Estimates for ideal, clean interfaces

Formula  Method  Remark  Result
BaWO₄(001)/KMgF₃(100) interface  estimated r²SCAN+rVV10  -  work of separation per unit area 0.92 J m⁻²
Fd-3m ZrW2(111) on P63/mmc MoTe2(0001)  estimated r²SCAN+rVV10  this method failed a lab check: work of separation  work of separation per unit area 1.74 J m⁻²
Fe(110)/ZrTe(112̄0) interface  estimated r²SCAN+rVV10  -  work of separation per unit area 2.52 J m⁻²
film of Sb(0001) on BaO-terminated BaZrO₃(001)  estimated r²SCAN+rVV10  this method failed a lab check: a work of adhesion's change between two substrates  interface separation energy 0.33 J m⁻²
PtCoO₂(0001)/Na(111) interface  estimated r²SCAN+rVV10  -  work of separation per unit area 3.61 J m⁻²
tetragonal PbTiO₃(210)/AlInP₂(100) [zincblende (110)] interface  estimated r²SCAN+rVV10  -  work of separation per unit area 1.09 J m⁻²
NbIr(101)/ScPd₃(100) interface  estimated r²SCAN+rVV10  -  work of separation per unit area 3.79 J m⁻²
Pbam Bi2Al4O9(001) on Pnma CaTiO3(100)  estimated r²SCAN+rVV10  -  work of separation per unit area 0.38 J m⁻²
Ag(110)/polar orthorhombic ZrO₂(110) interface  estimated r²SCAN+rVV10  this method failed a lab check: work of separation  work of separation per unit area 0.99 J m⁻²
NiSi(111)/YCuS₂(100) interface  estimated r²SCAN+rVV10  this method failed a lab check: work of separation  work of separation per unit area 1.35 J m⁻²
FeAs₂(101)/PbClF(001) interface  estimated r²SCAN+rVV10  -  work of separation per unit area 0.54 J m⁻²
LaCuO₃(011̄2)/NbRu(110) interface  estimated r²SCAN+rVV10  -  work of separation per unit area 6.27 J m⁻²
P63/mmc K3Bi(10-10) on Pnma LaYO3(110)  estimated r²SCAN+rVV10  -  work of separation per unit area 0.73 J m⁻²
Ca₄As₂O(101)/Ge(111) interface  estimated r²SCAN+rVV10  -  work of separation per unit area 1.26 J m⁻²
HfRu(110)/Ag₃Sn(021) interface  estimated r²SCAN+rVV10  -  work of separation per unit area 2.78 J m⁻²
Pm-3m MgPd(111) on R-3m Bi(01-15)  estimated r²SCAN+rVV10  -  work of separation per unit area 1.99 J m⁻²
AuSn₄(110)/Ba₂Nb₅O₉(001) interface  estimated r²SCAN+rVV10  -  work of separation per unit area 0.94 J m⁻²
hexagonal YSi₂(101̄1)/Ir₃Si(001) interface  estimated r²SCAN+rVV10  -  work of separation per unit area 4.42 J m⁻²
P6/mmm YSi2(11-20) on Pnma MoO3(100)  estimated r²SCAN+rVV10  this method failed a lab check: work of separation  work of separation per unit area 2.42 J m⁻²
Cu₂GeTe₃(010)/Rb₂CaH₄(001) interface  estimated r²SCAN+rVV10  this method failed a lab check: work of separation  work of separation per unit area 0.41 J m⁻²
Fm-3m HfB12(100) on Fd-3m HfW2(100)  estimated r²SCAN+rVV10  -  work of separation per unit area 5.99 J m⁻²
NiB(010)/YAg(111) interface  estimated r²SCAN+rVV10  -  work of separation per unit area 2.71 J m⁻²
PbTi₃O₇(100)/YScO₃(100) interface  estimated r²SCAN+rVV10  -  work of separation per unit area 1.49 J m⁻²
Nb(110)/PrPt₂(100) interface  estimated r²SCAN+rVV10  -  work of separation per unit area 3.76 J m⁻²